Properties predicted by machine learning for known or invented materials (not calculations)

At the ML-r2SCAN+rVV10 level, SnCd3Te4 in P-43m shows a cV(298 K) of 0.201 J g⁻¹ K⁻¹. At the ML-r2SCAN+rVV10 level, Na2SbPS4 in P1 shows a cV(298 K) of 0.549 J g⁻¹ K⁻¹. According to ML-DFT-r2SCAN, ZrHfGa in P-62m has a cV(298 K) of 0.212 J g⁻¹ K⁻¹. According to ML-DFT-r2SCAN, CuSnRu6 in Pmma has a cV(298 K) of 0.239 J g⁻¹ K⁻¹. At the ML-DFT-r2SCAN level, KRbTeH2SeO8 in P-4 shows a cV(298 K) of 0.520 J g⁻¹ K⁻¹. At the ML-DFT-r2SCAN level, TaMn2Si4 in Immm shows a cV(298 K) of 0.370 J g⁻¹ K⁻¹. At the ML-DFT-r2SCAN level, AgMgAlSe3 in Cm shows a cV(298 K) of 0.351 J g⁻¹ K⁻¹. At the ML-DFT-r2SCAN level, Co3S4 in Fd-3m shows a cV(298 K) of 0.490 J g⁻¹ K⁻¹. At the ML-DFT-r2SCAN level, Sc2Be3BN3 in F-43m shows a cV(298 K) of 0.812 J g⁻¹ K⁻¹. According to ML-DFT-r2SCAN, Cu4NiGe2S7 in P1 has a cV(298 K) of 0.458 J g⁻¹ K⁻¹. At the ML-DFT-r2SCAN level, Lu3CdS3 in C2/m shows a cV(298 K) of 0.223 J g⁻¹ K⁻¹. According to ML-DFT-r2SCAN, Y2HfMn2Co in C2/c has a cV(298 K) of 0.272 J g⁻¹ K⁻¹. According to ML-DFT-r2SCAN, K8Y8Hf21W3C8N32 in P21 has a cV(298 K) of 0.265 J g⁻¹ K⁻¹. At the ML-DFT-r2SCAN level, CsIn3I10 in P63mc shows a cV(298 K) of 0.198 J g⁻¹ K⁻¹. At the ML-DFT-r2SCAN level, TlPrV2O8 in P4/nnc shows a cV(298 K) of 0.393 J g⁻¹ K⁻¹. At the ML-DFT-r2SCAN level, ZnP2 in C2/c shows a cV(298 K) of 0.505 J g⁻¹ K⁻¹. At the ML-DFT-r2SCAN level, YGa3(BO3)4 in C2/c shows a cV(298 K) of 0.581 J g⁻¹ K⁻¹. At the ML-DFT-r2SCAN level, Hf4Fe3Ru3Pt6O19 in R-3m shows a cV(298 K) of 0.255 J g⁻¹ K⁻¹. At the ML-DFT-r2SCAN level, O3AlN in Cmcm shows a cV(298 K) of 0.881 J g⁻¹ K⁻¹. At the ML-r2SCAN+U+rVV10 level, Zr5Co2Mo5O24 in C2/m shows a cV(298 K) of 0.462 J g⁻¹ K⁻¹. According to ML-DFT-r2SCAN, ZnGaF5 in R-3m has a cV(298 K) of 0.636 J g⁻¹ K⁻¹. At the ML-r2SCAN+rVV10 level, Cs3AlF6 in Fm-3m shows a cV(298 K) of 0.401 J g⁻¹ K⁻¹. At the ML-DFT-r2SCAN level, Sr2(PO4)I in Pccm shows a cV(298 K) of 0.382 J g⁻¹ K⁻¹. According to ML-r2SCAN+U, Pb3MnO4 in Amm2 has a cV(298 K) of 0.238 J g⁻¹ K⁻¹. At the ML-DFT-r2SCAN level, HfAg2 in Fd-3m shows a cV(298 K) of 0.186 J g⁻¹ K⁻¹. According to ML-DFT-r2SCAN, Zr3OW in R-3m has a cV(298 K) of 0.239 J g⁻¹ K⁻¹. At the ML-DFT-r2SCAN level, CuMnSe2 in I-42d shows a cV(298 K) of 0.352 J g⁻¹ K⁻¹. According to ML-DFT-r2SCAN, FrPt2S3 in P1 has a cV(298 K) of 0.193 J g⁻¹ K⁻¹. At the ML-DFT-r2SCAN level, AlGa2Cu4GeS8 in P-4 shows a cV(298 K) of 0.481 J g⁻¹ K⁻¹. According to ML-DFT-r2SCAN, ZrC2 in P6/mmm has a cV(298 K) of 0.439 J g⁻¹ K⁻¹. According to ML-DFT-r2SCAN, Y3LuGa4O12 in Pna21 has a cV(298 K) of 0.423 J g⁻¹ K⁻¹. At the ML-r2SCAN+U level, NiPdMnF6 in P42nm shows a cV(298 K) of 0.582 J g⁻¹ K⁻¹.